Estimates from a network trained on simulations for materials that may not exist.

With ML-r²SCAN, we obtain for NbRh2Ir (space group P4/mmm, #123) an elastic stiffness constant C12 of 206 GPa.

Calculations on pyrochlore Nd2Ru2O7 with ML-r²SCAN yield an elastic stiffness constant C12 of 144 GPa.